Values estimated by a neural network for possibly hypothetical materials (not simulated directly)

Calculations on Pnnm CaBr2(100) on Pm-3m RbCaF3(100) with ML-r2SCAN+rVV10 with HSE06 band edges yield an Ec(CaBr2) - Ec(RbCaF3) of -0.9 eV.
With ML-r2SCAN+rVV10 with HSE06 band edges, we obtain for Fm-3m SrS(100) grown on Fm-3m SrTe(100) an Ec(SrS) - Ec(SrTe) of 0.2 eV.
With ML-r2SCAN+rVV10 with HSE06 band edges, we obtain for P63mc CdS(11-20) grown on P-3m1 CaZn2P2(0001) an Ec(CdS) - Ec(CaZn2P2) of -0.7 eV.
Calculations on F-43m BP(110) grown on Pnma Sb2S3(100) with ML-r2SCAN+rVV10 with HSE06 band edges yield an Ec(BP) - Ec(Sb2S3) of 0.6 eV.
With ML-r2SCAN+rVV10 with HSE06 band edges, we obtain for Fd-3m MgAl2O4(110) grown on P21/m PbTi3O7(100) an Ec(MgAl2O4) - Ec(PbTi3O7) of 2.8 eV.
With ML-r2SCAN+rVV10 with HSE06 band edges, we obtain for Ia-3 Sc2O3(100) grown on P4/nmm NdOCl(001) (remark: 4f levels left out) an Ec(Sc2O3) - Ec(NdOCl) of 0.0 eV.
With ML-r2SCAN+rVV10 with HSE06 band edges, we obtain for I4mm BaSrTi2O6(100) [perovskite (110)] grown on I-43m Ca4Al6O13(100) an Ec(BaSrTi2O6) - Ec(Ca4Al6O13) of -1.9 eV.
With ML-r2SCAN+rVV10 with HSE06 band edges, we obtain for P63mc CdSe(0001)A on P63/m AcCl3(10-10) an Ec(CdSe) - Ec(AcCl3) of -2.4 eV.